Neural-network predictions for known or invented materials (not calculations)

ZrThO4 (space group P2/c), substitutional yttrium impurity at the thorium site; ML-r2SCAN with HSE06 band edges (remark: further charges may be stable); ε(0/−) − E_v 0.82 eV
Sr6CaV4Si6Ru (space group I-4m2); ML-DFT (PBEsol); modulus of elasticity in shear 25.6 GPa
Si channel with an a-Ca0.9Hf0.1O1.1 dielectric; ML-r2SCAN with hybrid band edges (remark: a learned potential made the glass; this method failed a lab check); conduction band step from Si to Ca0.9Hf0.1O1.1 1.16 eV
Bi4Sb3Te6As9Se18 (space group P2_1/c), substitutional thulium impurity at the bismuth site; ML-HSE06 hybrid DFT (remark: further charges may be stable; 4f levels left out); ε(+/0) − E_v 0.06 eV
Na2Cu2NpSe4 (space group C2/m); ML-HSE06+D3 (remark: without LO-TO splitting); maximum zone-center phonon frequency (no LO-TO splitting) 231 cm⁻¹
LaMgAl (space group Pmmn); ML-r2SCAN meta-GGA; incompressibility 46.4 GPa
Y5Ni2RhSe8 (space group R-3m); ML-r2SCAN meta-GGA; r2SCAN plasma frequency 1.21 eV
Bi-doped Mo at 800 K; ML-r2SCAN meta-GGA; grain boundary segregation free energy -1.61 eV
YLaNiCu (space group Amm2); ML-r2SCAN meta-GGA; modulus of elasticity in shear 17.2 GPa
PtIn2 on α-Ga2O3(0001); ML-r2SCAN meta-GGA; interfacial energy σ 1.39 J m⁻²
In(101) on PbO(001) (litharge structure); ML-r2SCAN+rVV10 with HSE06 band edges; φ_Bn 0.74 eV
Pt3La deposited on a-HfO2; ML-r2SCAN meta-GGA (remark: a learned potential made the glass; this method failed a lab check); WF_eff 4.12 eV
Mg29Sc6BiN4 (space group P2/m), (001) slab; ML-r2SCAN meta-GGA; E_ads of OOH (r2SCAN) 2.26 eV
Cr4Ta (space group I4/m), (121) slab; ML-r2SCAN meta-GGA; adsorption energy E_ads of N at the r2SCAN level -2.30 eV
TiN(001) on ZrO2(001) (tetragonal zirconia structure); ML-r2SCAN+rVV10 with HSE06 band edges; φ_Bn 0.86 eV
Ba3MgIrO6 (space group R-3c); ML-HSE06 hybrid DFT; electronic dielectric constant 4.39
CaPdGe (space group Pnma), (100) surface; ML-r2SCAN meta-GGA; workfunction 2.43 eV
SrFe3GePd2 (space group Pm); ML-r2SCAN meta-GGA; incompressibility 92 GPa
Sr11Al17PoPd3Au3 (space group Pmm2); ML-r2SCAN meta-GGA; bulk resistivity at room temperature 52 μΩ-cm
amorphous Si0.51Ti0.49O2; an ML model of a learned potential; mass density (ρ) 2.93 g/cm3
amorphous B8H15O8Si69 (density 2.380 g/cm³); ML-r2SCAN+rVV10 (remark: a learned potential made the glass); formation energy E_f -0.07 eV atom⁻¹
amorphous Hf46Zr32Ta22 oxide; ML-r2SCAN with HSE06's shift (remark: a learned potential made the glass; this method failed a lab check); predicted Tauc band gap 4.94 eV
Mg2CdTe3 (space group Cc), substitutional aluminum impurity at the magnesium site; ML-r2SCAN+rVV10 with HSE06 band edges (remark: further charges may be stable); ε(+/0) − E_v 2.58 eV
amorphous In0.54Ga0.33Al0.13O1.5; ML-r2SCAN meta-GGA (remark: a learned potential made the glass); static dielectric constant 13.7
HfP (space group Cmcm); ML-r2SCAN meta-GGA; incompressibility 153 GPa
Ag(001)/Ta-terminated Ta2B(001); ML-r2SCAN+rVV10 (remark: this method failed a lab check); W_sep 3.16 J m⁻²
Cs3K2AuAs2 (space group R-3m); ML-HSE06+D3 (remark: without LO-TO splitting); maximum zone-center phonon frequency (no LO-TO splitting) 203 cm⁻¹
ScSrPt (space group F-43m), interchange of one Sc atom and one Sr atom, charge: 0; ML-r2SCAN meta-GGA; defect formation energy E_form of a closely spaced antisite pair 0.37 eV
single-layer BiOBr supported on Tl(10-10); ML-r2SCAN+rVV10; W_ad (unrelaxed) 0.31 J m⁻²
Ta(110)/La2SiO5(−101); ML-r2SCAN+rVV10 (remark: this method failed a lab check); W_sep 1.53 J m⁻²
CsCuCl3 (space group C2/c); ML-r2SCAN+U+rVV10; predicted band-gap energy 1.39 eV
Zr4InAsB2 (space group P-6m2); ML-r2SCAN meta-GGA; formation enthalpy -0.83 eV atom⁻¹